Approximate values from a learned model for possibly hypothetical materials.

ML-r²SCAN+rVV10 run on Li2MgSiSe4 [Pmn21], at 300 K finished: k_L (no isotope scattering) = 5.8 W m⁻¹ K⁻¹
ML-r²SCAN+rVV10 with HSE06 band edges run on IrF5 [I4/m], Zr substitutional on Ir (remark: further charges may be stable) finished: charge-state transition level (0/+) referenced to the VBM = 0.68 eV
ML-r²SCAN+rVV10 run on Th4SiGe3S4 [I4/mmm] finished: Drude plasma energy ħΩ_p = 3.13 eV
ML-r²SCAN run on Ni6GeB2 (110) surface [Immm] finished: workfunction = 4.93 eV
ML-r²SCAN run on Cu3LiGe2O6 [Cmm2] finished: modulus of rigidity (G) = 37.8 GPa
ML-r²SCAN run on Bi2Na [Immm], neutral vacancy on the Na sublattice, sodium chemical potential at its upper limit finished: formation enthalpy = 1.15 eV
ML-r²SCAN+rVV10 with HSE06 band edges run on KMgF3(110) (Pm-3m)/BaZrN2(001) (P4/nmm) finished: valence-band edge of the film above that of the substrate = -7.12 eV
ML-r²SCAN run on Mo3Al [Pm-3n] finished: Drude plasma energy ħΩ_p = 4.24 eV
ML-r²SCAN+U+rVV10 run on V11LiNa15Br8Cl36 [R-3m] finished: predicted band gap = 0.00 eV
ML-r²SCAN on a learned potential's paths run on RbMg4SiHgAs5 [P-1], Hg vacancy diffusion, ion charge: 2, path: the easiest finished: migration barrier = 1.00 eV
ML-HSE run on BiBaIO6 [P312] finished: predicted band gap = 3.64 eV
ML-HSE run on SbGaP [P6_3mc] finished: predicted band gap = 0.40 eV
ML-r²SCAN run on A15 Mo, dilute limit of Sn doping finished: enthalpy of dissolution of the solute from its elemental form = 0.30 eV
ML-r²SCAN with HSE06 band edges run on ErH2 contact on diamond(110) (remark: this method failed a lab check; 4f levels left out) finished: Φ_Bn = 4.28 eV
ML-HSE06+SOC run on Al0.1875Ga0.8125P0.6875Sb0.3125/Si0.625Ge0.375 on Si0.78125Ge0.21875(110) (remark: this method failed a lab check) finished: valence-band edge of the first layer above that of the second layer = 0.21 eV
ML-r²SCAN run on ordered Mg0.8Zn0.2S (100) surface [I-4m2], from the bulk band edges finished: ionisation energy = 6.58 eV
ML-r²SCAN+rVV10 run on interface between Al(111) and baddeleyite-type ZrO2(−111) (remark: this method failed a lab check) finished: work of interfacial separation per unit area = 1.10 J/m²
ML-r²SCAN+rVV10 run on a-In–Ge–P–Se (12 at.% In, 38 at.% Ge, 13 at.% P and 37 at.% Se) (remark: a learned potential made the glass) finished: elastic modulus (E) = 40.8 GPa
ML-r²SCAN+rVV10 with HSE06 band edges run on Cd(0001)/1L-ZrS3 contact (remark: this method failed a lab check) finished: Φ_Bn = 0.03 eV
ML-HSE run on LiAg2VO4 [Cc] finished: predicted band gap = 2.96 eV
ML-r²SCAN run on GeN2S2O8F6 [C2/m] finished: average electron effective mass = 16.9 mₑ
ML-r²SCAN+rVV10 with HSE06 band edges run on GeSbSe [Cm], vacancy on the Sb sublattice (remark: further charges may be stable) finished: charge-state transition level (−/0) referenced to the VBM = 0.33 eV
ML-r²SCAN+rVV10 run on C14H20IN [P21] finished: m_h* = 9.5 mₑ
ML-r²SCAN with HSE06 band edges run on NbGaBa2O6 [Fm-3m], N substitutional on O, under the most favorable growth conditions for the defect (remark: further charges may be stable) finished: energy of defect formation with the Fermi level at the gap centre = 1.91 eV
ML-r²SCAN run on a-Si-Mg-Ta-O-N (cation ratio Si:Mg:Ta = 57:38:5, N/(N+O) = 0.08) (remark: a learned potential made the glass) finished: energy of formation per atom = -2.75 eV per atom
ML-r²SCAN run on GaAl31Sb16P16 [C2], (021) surface finished: surface energy σ = 0.82 J/m²
ML-RPBE run on Rh4Cr3Ge (001) surface [I4/mmm] finished: H adsorption energy (RPBE) = -0.35 eV
ML-r²SCAN run on Mn4Cu3AgO12 (100) surface [Im-3] finished: surface energy σ = 1.32 J/m²
ML-r²SCAN+rVV10 run on Cr2Ni2Se5 [C2/m], neutral vacancy on the Cr sublattice, chromium chemical potential at its upper limit finished: formation enthalpy = 2.68 eV
ML-r²SCAN+rVV10 run on a-Zr–As–S (48 at.% Zr, 23 at.% As and 29 at.% S) (remark: a learned potential made the glass) finished: material density = 5.61 g/cc
ML-HSE run on CeYNa2Te4 [P-42m] finished: predicted band gap = 2.43 eV
ML-r²SCAN run on La11Mg11Sc5 [P2/m] finished: modulus of rigidity (G) = 19.7 GPa